Estimates from a network trained on simulations (not first-principles results)

At the ML-r2SCAN+rVV10 level, F-43m BP(110) on Cmmm BiTi8O7(010) (remark: this method failed a lab check) shows a work of separation W_sep of 1.8 J/m^2.

According to ML-r2SCAN+rVV10, Pm-3m PdCu3(100) on Pnma LaBO3(100), fit 2 (remark: this method failed a lab check) has a work of separation W_sep of 1.1 J/m^2.

According to ML-r2SCAN+rVV10, the Fm-3m SrS (100)/C2/m MgV2O6 (001) interface (remark: this method failed a lab check) has a work of separation W_sep of 0.6 J/m^2.

At the ML-r2SCAN+rVV10 level, the I4/mcm W5Si3 (110)/Fd-3m Si (100) interface, lattice match 3 (remark: this method failed a lab check) shows a work of separation W_sep of 3.3 J/m^2.

According to ML-r2SCAN+rVV10, the I4/mmm In (101)/P-4m2 CdZnTe2 (112) [zincblende (110)] interface (remark: this method failed a lab check) has a work of separation W_sep of 0.5 J/m^2.

According to ML-r2SCAN+rVV10, the P213 CoSi (100)/Cmcm Pd3S (001) interface (remark: this method failed a lab check) has a work of separation W_sep of 3.0 J/m^2.

At the ML-r2SCAN+rVV10 level, the I4/mmm NbPd3 (112)/Cmcm TaB (111) interface (remark: this method failed a lab check) shows a work of separation W_sep of 4.6 J/m^2.

At the ML-r2SCAN+rVV10 level, the Pm-3m LaCd (110)/I4/mmm SnF4 (001) interface (remark: this method failed a lab check) shows a work of separation W_sep of 3.4 J/m^2.

According to ML-r2SCAN+rVV10, P-3m1 MgI2(0001) on I4/m Nb5Se4(110) (remark: this method failed a lab check) has a work of separation W_sep of 0.3 J/m^2.

According to ML-r2SCAN+rVV10, the I4/mmm MoSi2 (001)/Pm-3m MgAg (110) interface (remark: this method failed a lab check) has a work of separation W_sep of 2.2 J/m^2.

According to ML-r2SCAN+rVV10, the P63/mmc Ru (10-10)/I41/amd YPO4 (110) interface (remark: this method failed a lab check) has a work of separation W_sep of 1.1 J/m^2.

According to ML-r2SCAN+rVV10, the P21/c MoO2 (010)/P2/c GdTaO4 (11-1) interface (remark: this method failed a lab check) has a work of separation W_sep of 1.5 J/m^2.

At the ML-r2SCAN+rVV10 level, the Pnma PtSi (011)/Pm-3m SrTiO3 (100) interface (remark: this method failed a lab check) shows a work of separation W_sep of 1.7 J/m^2.

According to ML-r2SCAN+rVV10, P63/mmc Os(0001) on P63/mmc WS2(0001) (remark: this method failed a lab check) has a work of separation W_sep of 1.3 J/m^2.

According to ML-r2SCAN+rVV10, the 6H SiC (10-10)/P42/nmc HfO2 (001) interface, lattice match 2 (remark: this method failed a lab check) has a work of separation W_sep of 2.3 J/m^2.

At the ML-r2SCAN+rVV10 level, R-3m GeSb2Te4(0001) on Fm-3m Al(111) (remark: this method failed a lab check) shows a work of separation W_sep of 0.6 J/m^2.